Ag(001) on AlN(11−20) (wurtzite structure) by ML-r2SCAN+rVV10 (remark: this method failed a lab check) => interfacial work of separation 1.20 J/m2
V(110) bonded to BaO-ended BaSnO3(001) (cubic perovskite type) by ML-r2SCAN+rVV10 (remark: this method failed a lab check) => interfacial work of separation 1.33 J/m2
Rh(111) bonded to ZrSi(210) (FeB type) by ML-r2SCAN+rVV10 (remark: this method failed a lab check) => interfacial work of separation 4.61 J/m2
Sb(0001) bonded to Ta3N5(110) (pseudobrookite type) by ML-r2SCAN+rVV10 (remark: this method failed a lab check) => interfacial work of separation 0.48 J/m2
Cu(111) bonded to TeO2(100) (paratellurite type) by ML-r2SCAN+rVV10 (remark: this method failed a lab check) => interfacial work of separation 0.59 J/m2
Ba(110) bonded to Sr-ended SrHfO3(101) (orthorhombic perovskite type) by ML-r2SCAN+rVV10 (remark: this method failed a lab check) => interfacial work of separation 0.88 J/m2
RuAl(110) bonded to SrO(001) (rock salt type) by ML-r2SCAN+rVV10 (remark: this method failed a lab check) => interfacial work of separation 1.05 J/m2
AgMg(110) on N-ended TaN(11−21) (ε-TaN structure) by ML-r2SCAN+rVV10 (remark: this method failed a lab check) => interfacial work of separation 1.95 J/m2